Estimated by a model fitted to DFT

| Compound | Theory | Remark | Work of separation [J/m²] |
|---|---|---|---|
| P21/m NbSe3(10-1) on Fd-3m HfMo2(110) | estimated r2SCAN+rVV10 | - | 2.46 |
| tetragonal HfSiS (001) deposited on trigonal Ti$_2$O (01$\bar{1}$1) | estimated r2SCAN+rVV10 | - | 1.67 |
| cubic NbC (100) deposited on C40 NbGe$_2$ (0001) | estimated r2SCAN+rVV10 | - | 2 |
| P21/m TaSe3(001) on R32 Ni3Se2(01-12) | estimated r2SCAN+rVV10 | - | 0.4 |
| cubic K$_2$PdCl$_6$ (111) deposited on InSe (0001) [P6$_3$/mmc] | estimated r2SCAN+rVV10 | - | 0.23 |
| hexagonal Nb$_2$GaC (10$\bar{1}$0) deposited on hexagonal WC (10$\bar{1}$0) | estimated r2SCAN+rVV10 | - | 2.86 |
| cubic FeNi$_3$ (110) deposited on tetragonal RbAlF$_4$ (001) | estimated r2SCAN+rVV10 | this method failed a lab check: work of separation | 0.13 |
| Li (110)/VC (110) | estimated r2SCAN+rVV10 | this method has passed no lab check, and failed one on pairs that react | 2.92 |
| Pm-3m YPd3(110) on P63/mmc Co(10-11) | estimated r2SCAN+rVV10 | - | 3.15 |
| orthorhombic Cr$_3$C$_2$ (100) deposited on body-centered tetragonal In (101) | estimated r2SCAN+rVV10 | - | 2.63 |
| cubic YMg (110) deposited on trigonal SrMg$_2$As$_2$ (0001) | estimated r2SCAN+rVV10 | this method failed a lab check: work of separation | 1.18 |
| R-3m Ti5Al2C3(0001) on Fm-3m Al(111) | estimated r2SCAN+rVV10 | - | 3.49 |